Machine-learning estimates, not calculations

Crystal	Theory	Remark	Work of separation [J/m²]
P63/mmc NiAs(10-10) on Pm-3m CsBr(110)	surrogate r2SCAN+rVV10	this method failed a lab check: work of separation	0.3
hexagonal BN(0001) with a monoclinic Lu2Si2O7(110) overlayer	surrogate r2SCAN+rVV10	-	0.33